compound & space group & system & functional & remark & result \\
\hline
RbAgO (110) & No. 139 & - & ML-RPBE & - & ΔE_Cl (RPBE) -0.32 eV \\
La$_{3}$MoAs$_{5}$ & No. 54 & - & ML-r²SCAN+rVV10 & - & predicted electronic band gap 0.00 eV \\
Cs$_{2}$Pb$_{2}$Ir$_{2}$O$_{7}$ & No. 2 & - & ML-r²SCAN & - & lattice contribution to the thermal conductivity at 300 K (directional average, single isotope per element, r2SCAN + BTE) 1.10 W m⁻¹ K⁻¹ \\
ordered Na$_{0.5}$Li$_{0.5}$PaO$_{3}$ & No. 44 & - & ML-r²SCANh & without LO-TO splitting & highest-frequency Γ mode without LO–TO splitting 708 cm⁻¹ \\
monolayer SnO/Ta(111) interface & - & - & ML-r²SCAN+rVV10 with HSE06 band edges & this method failed a lab check & electron Schottky barrier 1.83 eV \\
PdS & P42/m & C on S's site & ML-r²SCAN with HSE06 band edges & further charges may be stable & donor level (+1/0) above E$_{v}$ 0.58 eV \\
Pm-3m VTc(100) on Pm-3m CsCl(110) & - & - & ML-r²SCAN+rVV10 with HSE06 band edges & this method failed a lab check & electron Schottky barrier 1.49 eV \\
S$_{6}$H$_{2}$KP$_{3}$O$_{7}$ & No. 11 & - & ML-r²SCAN+rVV10 & - & average electron effective mass 5.1 m0 \\
monoclinic SrBi$_{2}$O$_{4}$(100) on cubic GeTe(100) & - & - & ML-r²SCAN+rVV10 & this method failed a lab check & work of separation 0.30 J m⁻² \\
CuPd(110) on KBr(001) (rock salt structure) & - & - & ML-r²SCAN+rVV10 & this method failed a lab check & work of separation 0.58 J m⁻² \\
amorphous As78Ga18Zn4 oxide & - & - & ML-r²SCAN+rVV10 & a learned potential made the glass & volumetric mass density 4.15 g/cc \\
C7H8ClCuN3O2 & P-1 & (-112) surface & ML-r²SCAN+rVV10 & - & VBM depth below vacuum 5.92 eV \\